Estimates, from a fitted model

compound | ML-estimated C13 [GPa]
Ba₄F₁₄Mg₃, 57
B₂CGaNi₂, 130
LuNbO₇S, 53
P6̄m2 Ir₀.₀₁In₀.₉₉Te, 20.7
AlSe, 10.6
Ru₀.₂₁Cr₀.₇₉O₂, 164
Cs0.5K0.5, 2.15
P6₃mc Ni₂O₈W₃, 124
Ti0.6Nb0.4B1.97, 124
H₂Ni, 116
P3̄m1 Ba₀.₉₈Mn₀.₀₂O₂H₂, 13.8
Ti₀.₅₄Al₁.₄₆, 49.6
F₁₀GeKNiY, 31.2
P-3m1 Mg0.99Ag2Fe0.01O2, 74
Te₀.₇Se₀.₃, 24.4
IrSi₂, 172